Estimates for ideal, clean interfaces

ZrRu (111)/PdCu3 (111) junction
functional: ML-r2SCAN+rVV10
work of separation W_sep: 3.76 J/m^2

NdCd (110)/Bi2GeTe4 (0001) junction
functional: ML-r2SCAN+rVV10
remark: this method failed a lab check: work of separation
work of separation W_sep: 1.29 J/m^2

Pd7Se2 (10-1)/ZnAl2Se4 (100) junction
functional: ML-r2SCAN+rVV10
remark: this method failed a lab check: work of separation
work of separation W_sep: 1.23 J/m^2

CoPt (100)/Mo5Ge3 (101) junction
functional: ML-r2SCAN+rVV10
work of separation W_sep: 4.07 J/m^2

bcc W (110)/RuAl2 (001) junction
functional: ML-r2SCAN+rVV10
remark: this method failed a lab check: work of separation
work of separation W_sep: 4.38 J/m^2

LaOCl (001)/Ba2ZnN2 (001) junction
functional: ML-r2SCAN+rVV10
work of separation W_sep: 0.46 J/m^2

RhF3 (0001)/PtF4 (100) junction
functional: ML-r2SCAN+rVV10
work of separation W_sep: 0.84 J/m^2

P213 PtAl(111) on P63mc InN(0001)B
functional: ML-r2SCAN+rVV10
remark: this method failed a lab check: work of separation
work of separation W_sep: 3.61 J/m^2

TiGe2 (010)/NbAs (001) junction
functional: ML-r2SCAN+rVV10
work of separation W_sep: 3.6 J/m^2

Ga (001)/La2Zr2O7 (110) junction
functional: ML-r2SCAN+rVV10
remark: this method failed a lab check: work of separation
work of separation W_sep: 0.67 J/m^2

ScSb (100)/TaGe2 (10-10) junction
functional: ML-r2SCAN+rVV10
work of separation W_sep: 1.64 J/m^2

CuAlTe2 (001)/TiO2 (112) (I4_1/amd) junction
functional: ML-r2SCAN+rVV10
work of separation W_sep: 0.25 J/m^2

ZnPtF6 (01-12)/CuInSe2 (101) junction
functional: ML-r2SCAN+rVV10
work of separation W_sep: 0.61 J/m^2

Pm-3m CuAu3(110) on P63mc MoN(10-10)
functional: ML-r2SCAN+rVV10
work of separation W_sep: 2.85 J/m^2

Pm-3m TiRu(110) on Fd-3m YRh2(110)
functional: ML-r2SCAN+rVV10
work of separation W_sep: 4.16 J/m^2

Fm-3m Ag(110) on Fm-3m CaS(100)
functional: ML-r2SCAN+rVV10
remark: this method failed a lab check: work of separation
work of separation W_sep: 0.95 J/m^2